Surrogate-model predictions

| crystal | theory | remark | work per unit area to separate the interface into two free surfaces [J m-2] |
|---|---|---|---|
| cubic SrZrO3(110) covered by hexagonal Mg(0001) | ML-predicted r2SCAN+rVV10 | this method failed a lab check: work of separation | 1.09 |
| C15 ScNi2(111) covered by tetragonal TiSb2(110) | ML-predicted r2SCAN+rVV10 | - | 3.01 |